ML estimates for known or invented materials

Mo3Cr3B4 (Imm2) was studied in ML-r2SCAN, where its Drude plasma frequency equals 3.03 eV. Within ML-HSE06, Fr2LiCuF6 (Fm-3m) is found to have an estimated band-gap energy of 3.65 eV. BaPb3 (R-3m) was studied in ML-r2SCAN, where its ρ(300 K) equals 80 μΩ-cm. Mg3SnO6 (R-3) (at 300 K) was studied in ML-r2SCAN, where its isotopically pure lattice thermal conductivity equals 6.3 W m⁻¹ K⁻¹. Within ML-r2SCAN, Zn2In2O5 (001) (C2) is found to have a γ_surf of 1.13 J/m^2. Within ML-r2SCAN, Ca5Sb2P (Pnma) (at 300 K) is found to have an isotopically pure lattice thermal conductivity of 1.44 W m⁻¹ K⁻¹. Within ML-r²SCAN+rVV10 with HSE06 band edges, O on S's site in HgS (P3221) (remark: further charges may be stable) is found to have a (0/1+) thermodynamic transition level above the valence band edge of 0.24 eV. Within ML-r²SCAN+U, a neutral missing O atom in monoclinic ZnWO4 (O-rich) is found to have a defect formation energy of 5.13 eV. Within ML-r2SCAN, HfOs2P2 (I4/mmm) is found to have a shear modulus of elasticity of 107 GPa. Within ML-r²SCAN+rVV10, amorphous AlHfOxNy (Al:Hf = 67:33, O:N = 54:46) (remark: a learned potential made the glass) is found to have an energy of formation ΔE_f of -2.45 eV per atom. Within ML-r2SCAN, CaTa2Mo2O8 (P-1) is found to have a ΔE_f of -2.63 eV per atom. Within ML-HSE06, ZnSe2 (100) (Pa-3) (from the bulk band edges) is found to have an ionization potential of 5.32 eV.